formula & space group & theory & static dielectric constant \\
\hline
cadmium metavanadate (CdV$_2$O$_6$) & C2/m & ML-r²SCANh & 14.8 \\
CuMg$_2$O$_3$ & Immm & ML-PBEsol+U & 12.9 \\
Ge$_3$Rh$_2$S$_3$ & R$\bar{3}$ & ML-r2SCAN & 19.2 \\
RuGa$_2$KO$_6$ & Cmcm & ML-HSE06 & 11.5 \\
LaZrO$_4$ & C2/m & ML-r²SCAN+U and HSE06 & 15.8 \\
Mg4Sb2O9 & P-1 & ML-r2SCAN & 9.7 \\
Mg3Zn10Ga2S16 & I-42m & ML-r²SCANh & 7.9 \\
ZnMnCl4 & P2/m & ML-r²SCAN+rVV10 and HSE06 & 7.6 \\
AgZn6Al17O32 & Pmm2 & ML-r²SCAN and HSE06 & 10.0 \\
Zn$_2$GeO$_3$ & R3c & ML-r2SCAN & 8.0 \\
Zn$_3$Te$_2$PPtO$_{12}$ & P$\bar{1}$ & ML-r2SCAN & 11.7 \\
Cs3TlHf2O6 & Ama2 & ML-r2SCAN & 12.6 \\
C$_{19}$H$_{16}$N$_2$O$_4$ & C2 & ML-r2SCAN & 4.00 \\
Sc$_2$MnO$_4$ & Imma & ML-r2SCAN & 16.0 \\
CsK7Sn8Se12 & Fmm2 & ML-HSEsol & 16.4 \\
AsP$_3$O$_7$ & C2 & ML-r²SCAN+U and HSE06 & 7.0 \\
Mg$_2$AlO$_5$B & Pbam & ML-r²SCAN+U and HSE06 & 8.2 \\
SnHfCaSrO$_6$ & F$\bar{4}$3m & ML-r2SCAN & 32.9 \\
Ca3Si9B36N & R3m & ML-r2SCAN & 10.9 \\
Ba$_2$OSe & P4/nmm & ML-r²SCAN and r²SCAN+rVV10 & 17.5 \\
Ac$_2$Ba$_2$Si$_2$O$_9$ & P2$_1$/c & ML-r²SCAN, with HSE06's ε∞ & 16.3 \\
Ge2S3 & Pnma & ML-r²SCAN and r²SCAN+rVV10 & 16.7 \\
YGdO$_3$ & P2$_1$/m & ML-r2SCAN & 12.6 \\
LuPbO$_3$Cl & Pnma & ML-r²SCAN and r²SCAN+rVV10 & 14.6 \\
Sr$_2$Si$_2$O$_5$(OH)$_2$·H$_2$O & Fdd2 & ML-r2SCAN & 7.7 \\
BiTlO3 & P63cm & ML-r2SCAN & 30.6 \\
Ba$_2$Li$_3$C$_6$O$_6$N$_6$F & P6$_3$/m & ML-r2SCAN & 8.2 \\
C6H5AlO6P2 & P21/c & ML-r2SCAN & 4.17 \\
CaBa$_2$B$_6$O$_{12}$ & R$\bar{3}$ & ML-r2SCAN & 7.4 \\
SiAgTeS & Imm2 & ML-r²SCAN and r²SCAN+rVV10 & 10.1 \\
Gd$_2$OS$_2$ & Pnma & ML-r²SCAN and PBEsol & 17.3 \\
AlY$_5$S$_2$O$_7$ & P6$_3$mc & ML-r2SCAN & 15.5 \\